Calculated results with some random noise added

According to approximate HSE, sodium diffusing interstitially in β-N4Si3 (singly positive) has a [0 0 1] migration barrier of 0.12 eV. According to approximate r²SCAN, silver diffusing interstitially in zinc blende AlAs (singly positive) has a 3D migration barrier of 0.15 eV.